Rough figures, taken from calculations and perturbed at random

formula; symmetry; case; theory; remark; result
hexagonal boron nitride; -; oxygen–vacancy complex (O_N–v_B); approximate HSE06; v_B can rearrange into a lower defect; E_bind (neutral pair from neutral constituents, positive if bound) 6.69 eV
hexagonal lanthanum(III) oxide; P3̄m1; aluminum–nitrogen complex (Al_La–N_O); approximate HSE06; N_O(+4) may not be converged; E_bind ((Al_La-N_O)⁴⁺ formed from Al_La⁰ + N_O⁴⁺, positive if bound) 0.75 eV
diamond-cubic carbon; -; indium diffusing interstitially, +1 charge state; approximate HSE06; "In r2SCAN a form with the displaced host atom further from the guest, or the host further rearranged, lies up to 0.6 eV below the lowest compact form; At the highest saddle the closed shell isn't the lowest electronic state; If the spin changes on the way, to 2 unpaired electrons, the barrier in r2SCAN could be as low as 4.68 eV; If the spin changes on the way, to 2 unpaired electrons, the barrier in HSE06 could be as low as 4.81 eV"; Em (3D) 4.7 eV
monoclinic ordered Hf₀.₅Zr₀.₅O₂; Pc; tungsten–yttrium complex (W_Hf–Y_Hf), ordered alloy structure; approximate HSE06; "some electrons of W_Hf–Y_Hf(-4) may be the host's own; some electrons of W_Hf(-3) may be the host's own"; E_bind ((W_Hf-Y_Hf)⁴⁻ formed from W_Hf³⁻ + Y_Hf⁻, positive if bound) -0.41 eV
alpha-quartz silicon dioxide; -; boron–carbon complex (B_Si–C_O); approximate HSE06; -; E_bind ((B_Si-C_O)⁻ formed from B_Si⁻ + C_O⁰, positive if bound) 0.17 eV
gallium(III) arsenide (GaAs); -; silicon diffusing interstitially, neutral; approximate HSE06; -; Em (3D) 0.9 eV
zinc-blende Si₀.₅Ge₀.₅; F4̄3m; carbon–vacancy complex (C_Si–v_Si), ordered alloy structure; approximate HSE06; "C_Si–v_Si(0) can rearrange into a lower defect; C_Si–v_Si can rearrange into a lower defect"; (0/-) defect level below the bottom of the conduction band 0.86 eV
4H-SiC; P63mc; Ge on Si's site next to Sc on Si's site; approximate HSE06; -; E_bind ((Ge_Si-Sc_Si)⁰ formed from Ge_Si⁰ + Sc_Si⁰, positive if bound) -0.23 eV
monoclinic hafnium dioxide; P2₁/c; tin–zirconium complex (Sn_Hf–Zr_Hf); approximate HSE06; -; E_bind (neutral pair from neutral constituents, positive if bound) 0.3 eV
Sc2O3; Ia-3; Sb migration by the interstitial mechanism, bixbyite, charge +5; approximate r2SCAN; r2SCAN's barrier changed by +0.54 eV from the smaller supercell to the larger, so it may not be converged in the cell's size; Em (3D) 3.37 eV
elemental silicon (Si); -; bismuth–antimony complex (Bi_Si–Sb_Si); approximate HSE06; -; (+/0) defect level above the top of the valence band 0.63 eV
aluminium nitride (AlN); -; silicon–vacancy complex (Si_Al–v_N); approximate HSE06; Si_Al–v_N(+4) may not be converged; (4+/2+) defect level above the top of the valence band 1.06 eV